A fitted model's guesses for possibly hypothetical materials.

At the ML-r2SCAN+D3 level, As22Al9Sb69 glass (remark: a learned potential made the glass) shows a formation energy of -0.1 eV/atom.
According to ML-r2SCAN, orthorhombic Ca2Mg2Ga5Cu4 in Pmmm, orthorhombic has an energy of formation of -0.3 eV/atom.
At the ML-r2SCAN+rVV10 level, CsRbHBr3 in Cmcm shows a mean electron mass of 0.4 m_e.
At the ML-r2SCAN level, neutral V_N in trigonal Ta3N2 in P-31m, trigonal (N-rich) shows a defect formation energy of 2.5 eV.
At the ML-r2SCAN level, Ta6Co6Si3B4 in P21/m shows a shear modulus of 168 GPa.
At the ML-r2SCAN+rVV10 level, trigonal SbAsSe4 in P-3m1, trigonal shows an estimated band gap of 0.1 eV.
According to ML-r2SCAN+rVV10, rhombohedral Ba3LaGaS6 in R-3c, rhombohedral (at 300 K) has an isotopically pure lattice thermal conductivity of 1.6 W/(m K).
According to ML-r2SCAN+rVV10 with HSE06 band edges, I4/mmm Y2BiO2(001) on P63mc ZnO(11-20) (remark: this method failed a lab check) has an electron barrier of -0.2 eV.
At the ML-r2SCAN level, tetragonal SrMg4Sn2 in P4_2/mnm, tetragonal shows a bulk modulus of 42 GPa.
According to ML-r2SCAN+U, orthorhombic PbVO(P2O7) in P2_12_12_1, orthorhombic has a shear modulus of 39 GPa.
According to ML-HSE06, cubic CsSrSbO3 in P2_13, cubic has an estimated band gap of 4.7 eV.
According to ML-RPBE, the (110) surface of Cd2AlO6 in Pbcn has an adsorption energy of OH by RPBE of 0.6 eV.
According to ML-r2SCAN, the (10-14) face of rhombohedral KNaTiI6O18 in R-3, rhombohedral has a surface energy of 0.4 J/m2.
At the ML-r2SCAN with HSE06 band edges level, ErBi on N-terminated diamond(001) (remark: this method failed a lab check; 4f levels left out) shows an electron barrier of 3.4 eV.
According to ML-r2SCAN with HSE06's shift, 52SiO2-48SnO2 glass (mol%) (remark: a learned potential made the glass; this method failed a lab check) has an estimated Tauc gap of 3.6 eV.
According to ML-r2SCAN, tetragonal Mg5RhAu4 in P4/mmm, tetragonal has a bulk modulus of 98 GPa.
At the ML-HSE06 on a learned potential's paths level, P migration by the vacancy mechanism in GaInP2 in Pmc21 (charge: -3, path: the easiest) shows a migration barrier of 1.6 eV.
At the ML-r2SCAN level, monoclinic CeIr3B in Cm, monoclinic shows a shear modulus of 81 GPa.
According to an ML model of the study of adsorption in HSE06+D4 (starting from r2SCAN+rVV10's structures), the (100) face of tetragonal LiHfGe in P4/nmm, tetragonal has an adsorption energy of H by HSE06+D4 of -1.2 eV.
At the ML-r2SCAN with HSE06 band edges level, V_N in orthorhombic zinc silicon nitride in Pna2_1, orthorhombic (remark: further charges may be stable) shows a transition level above valence band (0/-1) of 4.0 eV.
According to ML-r2SCAN+rVV10, monolayer WSe2 on Ga(010) has a unrelaxed work of separation of 0.4 J/m².
According to ML-r2SCAN+rVV10 with HSE06 band edges, Zr_La in rhombohedral BiLaSe3 in R3m, rhombohedral (remark: further charges may be stable) has a transition level above valence band (0/-1) of 1.5 eV.
At the ML-r2SCAN level, tetragonal Co4Zn5 in I4/mmm, tetragonal shows a plasma frequency of 5.7 eV.
At the ML-RPBE level, the (001) face of orthorhombic CoNi2Ge3 in Pnma, orthorhombic shows an adsorption energy of H by RPBE of -0.2 eV.